Output of a DFT surrogate for real and hypothetical materials (not simulated directly):

1. triclinic MgSiSn$_{2}$ (P1): ML-DFT-r2SCAN resistivity times mean free path 46.9 ×10⁻¹⁶ Ω m²